Estimates for ideal, clean interfaces

CuAl₂ (110) deposited on HfN (100)
functional: ML-r2SCAN+rVV10
work of separation: 2.01 J m-2

Sc₂Se₃ (001) deposited on AlInP₂ (112) [zincblende (110)]
functional: ML-r2SCAN+rVV10
work of separation: 1.17 J m-2

Ru (0001) deposited on NiMnSb (111)
functional: ML-r2SCAN+rVV10
work of separation: 4.05 J m-2

Pmmn CuTe(001) on R-3 ScCl3(0001)
functional: ML-r2SCAN+rVV10
remark: this method failed a lab check: work of separation
work of separation: 0.2 J m-2

FeNi₃ (111) deposited on NbSi₂ (0001)
functional: ML-r2SCAN+rVV10
work of separation: 4.35 J m-2

TaS₃ (101̄) deposited on Ca₂Si (011)
functional: ML-r2SCAN+rVV10
remark: this method failed a lab check: work of separation
work of separation: 1.3 J m-2

Zr₃GeO₈ (001) deposited on CaHBr (001)
functional: ML-r2SCAN+rVV10
work of separation: 0.27 J m-2

Ce (111) in contact with MnP-type PtSi (111)
functional: ML-r2SCAN+rVV10
remark: this method has passed no lab check, and failed one on pairs that react
work of separation: 3.2 J m-2

SrTiO₃ (110) deposited on Rb₂O (110)
functional: ML-r2SCAN+rVV10
work of separation: 0.74 J m-2

Cmcm SrSn(010) on I4/mmm Pr2O2Te(101)
functional: ML-r2SCAN+rVV10
remark: this method failed a lab check: work of separation
work of separation: 0.72 J m-2

Pt₃Sn (111) in contact with anti-CdI2-type Nb₂C (011̄2)
functional: ML-r2SCAN+rVV10
remark: this method has passed no lab check, and failed one on pairs that react
work of separation: 3.79 J m-2

Au (110) deposited on Cr₅B₃ (112)
functional: ML-r2SCAN+rVV10
work of separation: 3.44 J m-2

ZrSiSe (001) deposited on TeO₃ (011̄2)
functional: ML-r2SCAN+rVV10
remark: this method failed a lab check: work of separation
work of separation: 1.12 J m-2

Ce (111) in contact with thortveitite-type Y₂Si₂O₇ (110)
functional: ML-r2SCAN+rVV10
remark: this method failed a lab check: a work of adhesion's change between two substrates
work of separation: 1.33 J m-2

CoGe₂ (111) deposited on Li₂Te (111)
functional: ML-r2SCAN+rVV10
remark: this method failed a lab check: work of separation
work of separation: 0.42 J m-2

AlTi₄N₃ (0001) deposited on GaAs (111)B
functional: ML-r2SCAN+rVV10
remark: this method failed a lab check: work of separation
work of separation: 3.65 J m-2

I41/amd Sn(101) on R-3m HgIn(11-20)
functional: ML-r2SCAN+rVV10
work of separation: 0.98 J m-2

TiSe (101̄0) deposited on Cu₃Sn (001)
functional: ML-r2SCAN+rVV10
work of separation: 0.96 J m-2

ThGe (100) deposited on Ni₃P (110)
functional: ML-r2SCAN+rVV10
work of separation: 2.62 J m-2

Hf₂Si (101) deposited on SrMg₂N₂ (0001)
functional: ML-r2SCAN+rVV10
remark: this method failed a lab check: work of separation
work of separation: 2.11 J m-2

Hf₃AlN (001) deposited on ThP (100)
functional: ML-r2SCAN+rVV10
work of separation: 2 J m-2

Ba₃P₄ (010) deposited on RuAl₂ (001)
functional: ML-r2SCAN+rVV10
work of separation: 1.24 J m-2

Fm-3m Ir(111) on I-42d CuInS2(110)
functional: ML-r2SCAN+rVV10
remark: this method failed a lab check: work of separation
work of separation: 1.86 J m-2

LaPb₃ (111) deposited on MgAl₂Se₄ (0001)
functional: ML-r2SCAN+rVV10
remark: this method failed a lab check: work of separation
work of separation: 0.35 J m-2

NbGe₂ (0001) deposited on AcOCl (001)
functional: ML-r2SCAN+rVV10
remark: this method failed a lab check: work of separation
work of separation: 0.78 J m-2

CuMnAs (001) deposited on PtSn₂ (111)
functional: ML-r2SCAN+rVV10
work of separation: 1.95 J m-2

BaCu₂O₂ (101) deposited on NiO (100)
functional: ML-r2SCAN+rVV10
work of separation: 0.87 J m-2

V₈N (100) deposited on RuAl (100)
functional: ML-r2SCAN+rVV10
work of separation: 7.07 J m-2

Ta(110) on LaScO3(010) (orthorhombic perovskite structure)
functional: ML-r2SCAN+rVV10
remark: this method failed a lab check: a work of adhesion's change between two substrates
work of separation: 2.02 J m-2

P63/mmc WSe2(0001) on P63/mmc BaNiO3(10-10)
functional: ML-r2SCAN+rVV10
work of separation: 0.33 J m-2

Y₂BiO₂ (001) deposited on ZnO (112̄0)
functional: ML-r2SCAN+rVV10
remark: this method failed a lab check: work of separation
work of separation: 2.46 J m-2

Tl (0001) in contact with fluorite-type PbF₂ (111)
functional: ML-r2SCAN+rVV10
remark: this method failed a lab check: a work of adhesion's change between two substrates
work of separation: 0.45 J m-2